Approximate values: calculated results with some random noise added.

We consider rhombohedral Ca$_{2}$AsI(10$\bar{1}$4) deposited on tetragonal HgCdTe$_{2}$(100) [zincblende (110)], for which the approximate r2SCAN+rVV10 work of separation is about 0.9 J/m².
Turning to orthorhombic HfSi(210) deposited on tetragonal TiAlN$_{2}$(001) [rock salt (100)], the approximate r2SCAN+rVV10 work of separation amounts to about 2.19 J/m².
Method: approximate r2SCAN+rVV10; property: work of separation; structure: tetragonal Ni$_{3}$P(101) deposited on hexagonal Hf(0001); value: about 3.98 J/m².
Applied to rhombohedral B$_{6}$As(10$\bar{1}$1) deposited on half-Heusler DyNiSb(110), approximate r2SCAN+rVV10 gives the work of separation as 3.07 J/m².
For orthorhombic AlInN$_{2}$(010) [wurtzite (10-10)] deposited on cubic BaSe(100), the work of separation expected from approximate r2SCAN+rVV10 is 0.36 J/m².
If approximate r2SCAN+rVV10 is used for body-centered cubic Nb(110) deposited on orthorhombic Cu$_{3}$AsS$_{4}$(010) (remark: this method failed a lab check: work of separation), the resulting work of separation is 4.0 J/m².
Q: What is the approximate r2SCAN+rVV10 work of separation for tetragonal CdZnTe$_{2}$(100) [zincblende (110)] deposited on cubic CsPbF$_{3}$(100)? A: about 0.3 J/m².
Our approximate r2SCAN+rVV10 estimate of the work of separation for TiSi$_{2}$(010) (Cmcm) deposited on 413 MAX phase AlTi$_{4}$N$_{3}$(0001) is 5.05 J/m².
With the approximate r2SCAN+rVV10 functional, the work of separation for P63/mcm Ta5N6(0001) on P63/mmc Zr(0001) works out to about 2.99 J/m².
In the approximate r2SCAN+rVV10 description of cubic SrPd$_{2}$(110) deposited on cubic TiW(110) [bcc (110)], the work of separation is about 3.26 J/m².
The approximate r2SCAN+rVV10 prediction for the work of separation of orthorhombic Pd$_{3}$S(111) deposited on cubic SrZrO$_{3}$(100) (remark: this method failed a lab check: work of separation) is about 1.2 J/m².
We report the approximate r2SCAN+rVV10 work of separation for rhombohedral NaErS$_{2}$(10$\bar{1}$4) deposited on orthorhombic SiS$_{2}$(010) as about 0.19 J/m².
With the approximate r2SCAN+rVV10 functional, the work of separation for La$_{2}$O$_{3}$(0001) covered by Ir(111) (remark: this method failed a lab check: a work of adhesion's change between two substrates) works out to about 1.75 J/m².
With exchange and correlation described by approximate r2SCAN+rVV10, the work of separation for K(110) on BaO(001) (rock salt structure) (remark: this method failed a lab check: a work of adhesion's change between two substrates) is about 0.14 J/m².
The short answer is that the approximate r2SCAN+rVV10 work of separation for hexagonal LaBr$_{3}$(10$\bar{1}$0) deposited on cubic C(111) is about 1.2 J/m².
The approximate r2SCAN+rVV10 prediction for the work of separation of Al(111) on MoN(10−11) (δ-MoN structure) (remark: this method failed its lab check) is about 3.47 J/m².
Approximate r2SCAN+rVV10 puts the work of separation for hexagonal LaCu$_{2}$(10$\bar{1}$0) deposited on cubic TiPtGe(110) (remark: this method failed a lab check: work of separation) at about 3.54 J/m².
Result for P4/mbm YB4(100) on Pnma PbBi2S4(100) (remark: this method failed a lab check: work of separation), approximate r2SCAN+rVV10 level, work of separation: about 2.04 J/m².
